{"formula": "GaAs(100) (F4̄3m) covered by TiAl(110) (P4/mmm)", "xc": "ML-r²SCAN+rVV10 with HSE06 band edges", "remark": "this method failed a lab check", "n-SBH [eV]": 0.99}